These calculated values have been blurred a little, so none is exact.

Here the trap level Et − Ev (1−/2−) for the niobium-yttrium pair (Nb_Hf–Y_Hf) in m-hafnium oxide is given by approximate DFT (r2SCAN) as 4.14 eV.
The approximate hybrid DFT (HSE06) result for the complex binding energy (energy cost of separating the pair) for neutral pair from neutral constituents of P on Ge's site next to a vacancy of Si in zinc-blende SiGe (F-43m, an ordered alloy) is about 1.7 eV.
Note that the approximate hybrid DFT (HSE06) metastable trap depth Ec − Et (7+/6+) for the carbon-tantalum pair (C_O–Ta_Zr) in monoclinic zirconia (remark: the host may rearrange around C_O–Ta_Zr(+7); C_O–Ta_Zr(+7) may not be converged) is about 1.9 eV.
For cobalt-vacancy-assisted migration of cobalt-site vanadium in hcp cobalt (#194), the Em (3D) expected from approximate DFT (r2SCAN) is about 0.73 eV.
The approximate PBE0 data give the trap level Et − Ev (1+/1−) for the tin-vacancy pair (Sn_Ga–V_O) in β-gallium oxide (remark: at or just beyond a band edge in HSE06) as 3.88 eV.
In the case of the In-for-Al or In-for-Ga substitution at the heterointerface of AlN on (0001)-oriented GaN (0.71×10¹⁴ atoms/cm²), the shift in band alignment of AlN with respect to GaN from approximate DFT (r2SCAN) is about -0.05 eV.
When CdS/Zn0.4375Mg0.5625S on GaAs(001) is treated with approximate HSE06+SOC, the barrier height for holes going from CdS to Zn0.4375Mg0.5625S is about 0.49 eV.
The approximate r2SCAN+rVV10 with HSE06 band edges functional places the barrier height for holes going from Bi12GeO20 to RbGeI3 for sillenite Bi12GeO20(110) on cubic RbGeI3(110) at -1.88 eV.
Note that the approximate HSE06+SOC barrier height for electrons going from In0.25Ga0.75Sb to InAs0.8125Sb0.1875 for In0.25Ga0.75Sb/InAs0.8125Sb0.1875 on InAs(001) is -0.79 eV.
The barrier height for holes going from TiNBr to PbI2 that approximate r2SCAN+rVV10 with HSE06 band edges assigns to the 2D heterostructure PbI2/TiNBr (remark: this method failed a lab check: barrier for holes) is -0.14 eV.
With approximate r2SCAN+rVV10 with HSE06 band edges, the barrier height for holes going from PtSeTe to MoTe2 for MoTe2 on PtSeTe (remark: this method failed a lab check: barrier for holes) is about 0.18 eV.
In approximate DFT (r2SCAN), the change in the band offsets of Si relative to Si0.75Ge0.25 associated with lead occupying germanium or silicon sites at the interface of silicon grown on (001)-oriented Si0.75Ge0.25 (0.83×10¹⁴ atoms/cm²) (remark: the alloy is an ordered stand-in) is -0.02 eV.
Approximate r2SCAN with HSE06 band edges Schottky barrier Φn for YSe deposited on GaN(000-1) (remark: this method failed its lab check): about 0.15 eV.
For a (20-21) grain boundary in ruthenium with sulfur filling interstice 1 and oxygen replacing the host atom at the open site, approximate r2SCAN (Ansatz, on a learned potential's structure, grain ang: 16, mesh ang: 48, relaxed ang: 11) gives the energy of segregation per defect as about -1.6 eV.
According to approximate DFT (r2SCAN), the segregation energy at the most favorable site for the As impurity in W at T = 550 K equals -2.50 eV.
This section concerns the magnesium-vacancy pair (Mg_In–V_In) in bixbyite indium oxide (remark: Mg_In–v_In(-4) may not be converged), whose trap level Et − Ev (3−/4−) in approximate hybrid DFT (HSE06) is about 2.5 eV.
The interface segregation energy with respect to a bulk-like site in In0.5Al0.5As obtained with approximate hybrid DFT (HSE06) for an interstitial fluorine atom at the interface of In0.5Al0.5As grown on (001)-oriented In0.5Ga0.5As (1.44×10¹⁴ atoms/cm²) is -0.04 eV.
